| crystal | space group | theory | predicted bandgap [eV] |
|---|---|---|---|
| Ca3 N7 Nb1 Sc3 Ti1 | Pmmm | ML-r²SCAN | 0.00 |